Rough figures, taken from calculations and perturbed at random

Task: estimate the approximate HSE06 result for P on the C site adjacent to B on the C site (P_C–B_C) in 4H-SiC [P63mc, no. 186].
Answer: trap level E_t − E_v (0/+1) 0.63 eV

Task: estimate the approximate HSE06 result for an O-site vacancy adjacent to Ge on the Al site (V_O–Ge_Al) in corundum (Al2O3) (remark: Ge_Al–v_O(-3) can rearrange into a lower defect; Ge_Al–v_O can rearrange into a lower defect).
Answer: trap level E_t − E_v (−3/−2) 6.83 eV

Task: estimate the approximate HSE06 result for Zr on the Hf site adjacent to La on the Hf site (Zr_Hf–La_Hf) in monoclinic HfO2.
Answer: trap level E_t − E_v (0/+1) -0.25 eV